Machine-learned estimates follow: all values approximate what the named method would give, and none is a calculation or measurement. Some random noise has been added.

In the ML-estimated HSE06 description of N substituting for Ge immediately neighbouring Mg occupying one Si site in SiGe, ordered as zinc blende (the real alloy is random), the pair binding strength (energy by which the neutral pair lies below its separate neutral constituents) is about 2.6 eV.
The entry for the F interstitial sitting between the Au3Cu film and the Si(001) surface (remark: an idealized interface) records the ML-estimated r2SCAN minimum segregation energy (interface minus semiconductor interior, at the most favourable site) as -0.6 eV.
If you need the interface segregation energy for the Zn_Ge substitutional defect at an interface site in the ZrGe2 (C49)/Ge(001) stack (remark: an idealized interface), ML-estimated r2SCAN gives about -1.1 eV.
As for one W atom in place of a host Si atom paired with the Mn interstitial at nearest-neighbour distance in SiGe, the neutral-pair binding energy with ML-estimated HSE06 comes out at 2.1 eV.
Within ML-estimated HSE06, the pair binding strength (energy by which the neutral pair lies below its separate neutral constituents) for Cr substituting for Si with the Ta interstitial as its nearest neighbour in silicon comes to 2.4 eV.
The value we adopt for the ML-estimated HSE06 defect binding energy (pair and separate parts all uncharged, positive means bound) of β-Si3N4 with Pd at an interstitial site sitting right next to a single Y atom replacing Si is 4.2 eV.
ML-estimated HSE06 | the 1NN complex of one S atom in place of a host As atom with an interstitial Ru atom in AlAs (F-43m) | binding energy (separated minus paired, all defects neutral) | 0.40 eV
In ML-estimated r2SCAN, the segregation energy (negative when the best interface site is more stable than a site inside the semiconductor) associated with interstitial S at the interface of Si(111) with an overlayer of TiNi2Ga (relaxed from COD 1522461) (remark: an idealized interface) is -0.4 eV.
We report the ML-estimated HSE06 association energy (energy released on pairing, with all species neutral) for a defect pair in Ga2O3 (C2/m) with substitutional Sr on the Ga site next to one Nb atom in an interstitial position as 4.11 eV.
